# Approximate values from a learned model for known or invented materials (not calculations)

Crystal; Symmetry; Case; Theory; Remark; Result
Sr5Si2N6(11-1) slab; No. 15; -; ML-r2SCAN; -; surface energy γ 0.9 J m⁻²
Hf2Pd on GaN(000-1); -; -; ML-r2SCAN with HSE06 band edges; this method failed a lab check; Schottky barrier Φn 0.6 eV
Hf7ScV12Fe4; No. 149; -; ML-r2SCAN; -; predicted band gap Eg 0.0 eV
Rh2B; No. 58; Rh hopping between interstitial positions, path: the easiest; ML-r2SCAN on a learned potential's paths; -; migration energy barrier 0.6 eV
CsInTi2O6; Immm; -; ML-r2SCAN+rVV10; -; B0 75 GPa
Sr2Sm3In6Sb4Pd10; R-3m; (11-20) surface; ML-PBEsol; -; surface energy γ 1.0 J m⁻²
amorphous zirconium magnesium hafnium titanium oxide (Zr0.53Mg0.24Hf0.16Ti0.07O1.76); -; -; ML-r2SCAN; a learned potential made the glass; total dielectric constant (electronic + ionic) 21
interface of BaSnO3 with NaSbO3 grown on NdScO3(001); -; -; an ML model of a dielectric-dependent hybrid with spin–orbit coupling; this method failed a lab check; band offset VBM(BaSnO3) − VBM(NaSbO3) 0.0 eV
TiHfN2; R-3m; (0001) surface; ML-r2SCAN; -; surface energy γ 3.0 J m⁻²
Ca3O(HfO4); No. 62; (100) surface; ML-r2SCAN; -; surface energy γ 1.0 J m⁻²
CoSn2 on Ge(110); -; -; ML-r2SCAN; -; interfacial energy 0.7 J m⁻²
Sr2Ca2LaTmFe6O16; No. 26; -; ML-r2SCAN+U; 4f levels left out; predicted band gap Eg 2.2 eV
ML BiOCl/Au(110) interface; -; -; ML-r2SCAN+rVV10; -; unrelaxed separation energy per unit area 0.4 J m⁻²
BaO; Fm-3m; -; ML-r2SCAN; without LO-TO splitting; highest Γ-point phonon frequency 150 cm-1
amorphous titanium gallium oxide (Ti0.71Ga0.29O1.855); -; -; ML-r2SCAN+rVV10; a learned potential made the glass; density 4.2 g cm⁻³
Al2O3 with a Ti3Mo metal gate; -; -; ML-r2SCAN; "a learned potential made the glass; this method failed a lab check"; effective metal work function 3.7 eV